Formula, Symmetry, Functional, Bulk resistivity × electron mean free path [×10⁻¹⁶ Ω m²]
Pd3RhCu4, P4/mmm, ML-DFT-r2SCAN, 10
Th4Se5S, C2/m, ML-DFT-r2SCAN, 34
Ti2Zn3Ga, P63/mmc, ML-DFT-r2SCAN, 18
Ba2I3Rh2, C2/m, ML-DFT-r2SCAN, 87
Ca2AuZn, Amm2, ML-DFT-r2SCAN, 15
Ca3Sm3Si4, Amm2, ML-DFT-r2SCAN, 54
Fe3Rh2Pt, P4/mmm, ML-DFT-r2SCAN, 12
Pt3Bi2, Ibam, ML-DFT-r2SCAN, 21
Ca2FeSi2, C2/m, ML-DFT-r2SCAN, 121
Cu3Gd4ZrO12, Pm, ML-r2SCAN+U, 100
YSm2MgPd4, R-3m, ML-DFT-r2SCAN, 13
Sr2ScGeSe5, Cmc21, ML-r2SCAN+rVV10, 96
Ba2Ti4Sb10Te2Rh13, Cm, ML-DFT-r2SCAN, 42
Ca6PdNi2, Immm, ML-DFT-r2SCAN, 31
SrCa2Ga2Ge2, Immm, ML-DFT-r2SCAN, 39
RhTi3, Cmmm, ML-DFT-r2SCAN, 13
BiZrO4, Cmmm, ML-DFT-r2SCAN, 30
Y6F2V, P3m1, ML-DFT-r2SCAN, 58
HfTi3Ir4, P4/mmm, ML-DFT-r2SCAN, 9
Pr2ZnSi, Imm2, ML-DFT-r2SCAN, 23
TiTa2IrB4, Pmm2, ML-DFT-r2SCAN, 16
Gd3Sn, Pm-3m, ML-DFT-r2SCAN, 25
Mg4Ni2InSi, P-6m2, ML-DFT-r2SCAN, 17
Sc6Zn6Cu3Re3Rh, P1, ML-DFT-r2SCAN, 23
YCu2Ga5, R3m, ML-DFT-r2SCAN, 18
VMo3N4, P63mc, ML-DFT-r2SCAN, 17
V4Fe3Ru, P4/mmm, ML-DFT-r2SCAN, 9
LaInRu, P21/c, ML-DFT-r2SCAN, 34
LaAgSn2, I4/mmm, ML-DFT-r2SCAN, 21
YIrIn5, P4/mmm, ML-DFT-r2SCAN, 18
Ho3Zr2Nb4In2N4, P2/m, ML-DFT-r2SCAN, 26
ThFe2Si2, I4/mmm, ML-DFT-r2SCAN, 28